Machine-learning estimates, not calculations

With surrogate HSE06, we obtain for the B_Zr substitutional defect paired with Ti on the Hf sublattice at nearest-neighbour distance in HfZrO4 (space group Pc) (an ordered alloy) a binding energy of the neutral pair of 0.32 eV.

With ML-estimated HSE06, we obtain for Li on Hf's site next to interstitial Mn in monoclinic HfO2 (space group P21/c) an energy released by the reaction Li_Hf(-3) + Mn_i(-1) → Li_Hf–Mn_i(-4) of -0.12 eV.

With ML-estimated HSE06, we obtain for As on O's site next to interstitial H in anatase TiO2 (space group I41/amd) a binding energy at E_F = the conduction band's bottom of 0.35 eV.

Calculations on the first-neighbour pair formed by one S atom in place of a host O atom and a single Cl interstitial in c-In2O3 with ML-predicted HSE06 yield a pair binding energy at total charge +1 of 0.24 eV.

With ML-predicted HSE06, we obtain for the Ti_Al-Na_i complex in θ-Al2O3 (remark: shallow levels aren't counted) a transition level above valence band (+2/+1) of 3.05 eV.

With ML-r2SCAN, we obtain for O_Te + V_Te complex with charge +2 in zinc-blende CdTe a migration barrier of 1.44 eV.

Calculations on an extra, interstitial carbon atom beside tin replacing a gallium atom in monoclinic Ga2O3 with estimated HSE06 yield a binding energy of the +1 complex of 0.07 eV.

With estimated HSE06, we obtain for phosphorus replacing a germanium atom paired with substitutional sulfur on the oxygen sublattice in α-quartz GeO2 (space group P3121) (remark: shallow levels aren't counted) a thermodynamic +3/+1 level above the valence band of 0.73 eV.

With ML-estimated r2SCAN, we obtain for Mn migration by the vacancy mechanism in SiC (space group P63mc) (4H, on Si's site, paired with a vacancy of Si, charge +2) a diffusion barrier of 5.08 eV.

With ML-predicted r2SCAN, we obtain for vacancy-mediated Si_O (V_O partner) in charge state +2 in bixbyite Y2O3 a migration energy of 2.08 eV.

Calculations on Sn_int [0] in MgO (rock-salt) with ML-r2SCAN yield a kinetic barrier to long-range diffusion of 0.65 eV.

With ML-HSE06, we obtain for an extra, interstitial Mn atom beside a Ga atom occupying a Zr site in monoclinic ZrO2 (space group P21/c) (remark: shallow levels aren't counted) a transition level above valence band (-1/-2) of 4.73 eV.

With ML-predicted HSE06, we obtain for a Li interstitial beside a C interstitial in wurtzite GaN a complex binding energy, C_i(0) + Li_i(+1) → C_i–Li_i(+1) of 0.61 eV.

Calculations on a Sr_Cu substitution beside a Cl_O substitution in cuprite Cu2O with ML-HSE06 yield a fixed-charge binding energy for Cl_O(+1) + Sr_Cu(+1) → Cl_O–Sr_Cu(+2) of -0.26 eV.

With ML-estimated HSE06, we obtain for a complex of fluorine replacing a phosphorus atom and phosphorus substituting for indium in cubic InP (space group F-43m) a pair binding energy for a Fermi level at mid-gap of 1.12 eV.

With surrogate HSE06, we obtain for Br in interstitial configuration [+1] in cubic BN a migration energy of 2.55 eV.

Calculations on Se in place of one As atom paired with an Al vacancy in zinc-blende AlAs with ML-HSE06 (remark: shallow levels aren't counted) yield a +1/0 thermodynamic level (from VBM) of 0.21 eV.

With surrogate HSE06, we obtain for an interstitial Fe atom paired with the B_Ge substitutional defect at nearest-neighbour distance in SiGe, ordered as zinc blende (the real alloy is random) (remark: shallow levels aren't counted) a 0/-1 level relative to the VBM of 0.92 eV.

Calculations on Br interstitial with charge +3 in BeO (space group P63mc) (wurtzite) with ML-r2SCAN yield a kinetic barrier to long-range diffusion of 2.67 eV.

Calculations on W in interstitial configuration carrying total charge +2 in YOF (space group R-3m) (rhombohedral) with estimated r2SCAN yield a hopping barrier for long-range diffusion of 1.69 eV.

With estimated r2SCAN, we obtain for W_int(+3) in YF3 (space group Pnma) (orthorhombic) a rate-limiting migration barrier of 2.17 eV.

Calculations on the nearest-neighbour configuration of an extra Mn atom between lattice sites and the Sn_In substitutional defect in crystalline InGaZnO4, with Ga and Zn ordered in rows with ML-predicted HSE06 (remark: shallow levels aren't counted) yield a thermodynamic charge transition level (+3/+2) from the valence band of 1.74 eV.

With ML-estimated HSE06, we obtain for the N_Se-Co_i pair in zinc-blende ZnSe (remark: shallow levels aren't counted) a thermodynamic +1/0 level above the valence band of 0.89 eV.

Calculations on the 1NN complex of an extra Mn atom between lattice sites with substitutional Ta on the Si site in β-Si3N4 with estimated HSE06 (remark: shallow levels aren't counted) yield a charge transition level (0/-1) below the conduction band minimum of 1.32 eV.

With surrogate HSE06, we obtain for the P_As-Si_Ga complex in zinc-blende GaAs (space group F-43m) a binding energy of the complex formed via P_As(0) + Si_Ga(+1) → P_As–Si_Ga(+1) of -0.04 eV.

Calculations on the O interstitial next to Se substituting for N in wurtzite AlN (space group P63mc) with surrogate HSE06 (remark: shallow levels aren't counted) yield a transition level above valence band (+1/-1) of 2.6 eV.

Calculations on Be on La's site next to C on La's site in hexagonal La2O3 with ML-HSE06 yield a pair binding energy for a Fermi level at the conduction band's bottom of -0.49 eV.

With ML-HSE06, we obtain for the Cl_O-Ge_Sn pair in cassiterite (SnO2) (remark: shallow levels aren't counted) a position of the +2/+1 level above the VBM of 0.13 eV.

With ML-predicted HSE06, we obtain for C replacing a Sc atom paired with Hf at a Sc site in cubic Sc2O3 (space group Ia-3) a complex binding energy for total charge +2 of 0.33 eV.

With surrogate HSE06, we obtain for the F_O-Na_i pair in alpha-quartz SiO2 a neutral complex dissociation energy of 4.2 eV.

With surrogate HSE06, we obtain for the first-neighbour pair formed by As on the C sublattice and substitutional Cl on the C site in cubic diamond (C) (remark: shallow levels aren't counted) a transition level above valence band (0/-1) of 3.48 eV.

Calculations on Re at a W site beside substitutional Re on the W sublattice in bulk 2H-WSe2 with estimated HSE06 yield a E_B (neutral) of 0.47 eV.